Estimates for ideal, clean interfaces

We ran surrogate r2SCAN+rVV10 on Rh2P(111) with a VIr3(111) overlayer and found that its work of separation (WoS) is 3.5 J m⁻². When K2PdCl4(201) with a TiSe(10-10) overlayer is calculated with surrogate r2SCAN+rVV10 (remark: this method failed a lab check: work of separation), the work of separation (WoS) is 0.4 J m⁻². When P-6m2 NbN(10-11) on P42/mnm TaO2(100) is calculated with surrogate r2SCAN+rVV10, the work of separation (WoS) is 2.6 J m⁻². When F-43m LiAlGe(110) on Pm-3m RbAu(110) is calculated with surrogate r2SCAN+rVV10, the work of separation (WoS) is 0.9 J m⁻². When Y5Si3(10-10) with a Ru2B3(10-10) overlayer is calculated with surrogate r2SCAN+rVV10, the work of separation (WoS) is 3.9 J m⁻². When Fm-3m Ir(110) on P63/mmc La(0001) is calculated with surrogate r2SCAN+rVV10, the work of separation (WoS) is 4.7 J m⁻². When Ta2GaC(0001) with a NiSi2(111) overlayer is calculated with surrogate r2SCAN+rVV10, the work of separation (WoS) is 3.9 J m⁻². When Ba3P14(010) with a MgSe2(100) overlayer is calculated with surrogate r2SCAN+rVV10, the work of separation (WoS) is 0.4 J m⁻². We ran surrogate r2SCAN+rVV10 on Au(110) with a RuAl(111) overlayer and found that its work of separation (WoS) is 3.5 J m⁻². When TaC(110) with a Ni(001) overlayer is calculated with surrogate r2SCAN+rVV10 (remark: this method has passed no lab check, and failed one on pairs that react), the interfacial cleavage energy is 4.8 J m⁻². When Ta2C(10-10) with a TiC(100) overlayer is calculated with surrogate r2SCAN+rVV10, the work of separation (WoS) is 4.8 J m⁻². When YVO4(110) with an Os(0001) overlayer is calculated with surrogate r2SCAN+rVV10 (remark: this method failed a lab check: a work of adhesion's change between two substrates), the interfacial cleavage energy is 1.1 J m⁻². We ran surrogate r2SCAN+rVV10 on P63/mmc Co(10-10) on R-3m KErTe2(11-20) (remark: this method failed a lab check: work of separation) and found that its work of separation (WoS) is 1.4 J m⁻². When Ca(111) on ZrO2(101) (tetragonal zirconia structure) is calculated with surrogate r2SCAN+rVV10 (remark: this method failed a lab check: a work of adhesion's change between two substrates), the interfacial cleavage energy is 1.1 J m⁻². When Y2C(0001) with a PdCoO2(0001) overlayer is calculated with surrogate r2SCAN+rVV10, the work of separation (WoS) is 6.4 J m⁻². When RuAl2(101) with a Fe2B(001) overlayer is calculated with surrogate r2SCAN+rVV10 (remark: this method failed a lab check: work of separation), the work of separation (WoS) is 4.2 J m⁻². We ran surrogate r2SCAN+rVV10 on CaIn2P2(0001) with a PrOBr(001) overlayer and found that its work of separation (WoS) is 0.5 J m⁻². We ran surrogate r2SCAN+rVV10 on Nb3B4(001) with a VTc(111) overlayer and found that its work of separation (WoS) is 4.6 J m⁻². We ran surrogate r2SCAN+rVV10 on TaO2(110) with a V3Sb(111) overlayer and found that its work of separation (WoS) is 2.9 J m⁻². We ran surrogate r2SCAN+rVV10 on SrAu2O4(112) with a WB(001) overlayer (remark: this method failed a lab check: work of separation) and found that its work of separation (WoS) is 3 J m⁻². We ran surrogate r2SCAN+rVV10 on Cd(10-11) with a TiSi(210) overlayer and found that its work of separation (WoS) is 1.7 J m⁻². When BaAg2(011) with a Li(110) overlayer is calculated with surrogate r2SCAN+rVV10, the work of separation (WoS) is 1 J m⁻². We ran surrogate r2SCAN+rVV10 on Fm-3m CaO(100) on P-1 HfZrO4(001) [baddeleyite (001)] and found that its work of separation (WoS) is 1 J m⁻². We ran surrogate r2SCAN+rVV10 on P-3m1 Co2AlSi2(01-11) on Fm-3m PaAs(100) and found that its work of separation (WoS) is 2.3 J m⁻². When R-3m Sb2Te2Se(0001) on P63/mmc LaSeF(10-12) is calculated with surrogate r2SCAN+rVV10, the work of separation (WoS) is 0.4 J m⁻². We ran surrogate r2SCAN+rVV10 on Bi2GeO5(100) with a ZrS(001) overlayer (remark: this method failed a lab check: work of separation) and found that its work of separation (WoS) is 1.3 J m⁻². We ran surrogate r2SCAN+rVV10 on Pt(111) with a TiSi(001) overlayer and found that its work of separation (WoS) is 4.8 J m⁻². We ran surrogate r2SCAN+rVV10 on baddeleyite-type ZrO2(111) with a Sn(100) overlayer (remark: this method failed a lab check: a work of adhesion's change between two substrates) and found that its interfacial cleavage energy is 0.5 J m⁻². When Ge(110) with a cubic GeTe(111) overlayer is calculated with surrogate r2SCAN+rVV10, the work of separation (WoS) is 0.8 J m⁻². We ran surrogate r2SCAN+rVV10 on ZnF2(100) with a LaMg(110) overlayer (remark: this method failed a lab check: work of separation) and found that its work of separation (WoS) is 2.6 J m⁻². When N-terminated Ti3AlN(111) with an Y(0001) overlayer is calculated with surrogate r2SCAN+rVV10 (remark: this method has passed no lab check, and failed one on pairs that react), the interfacial cleavage energy is 3.1 J m⁻². We ran surrogate r2SCAN+rVV10 on LaS(100) with a TaB(111) overlayer and found that its work of separation (WoS) is 1.8 J m⁻².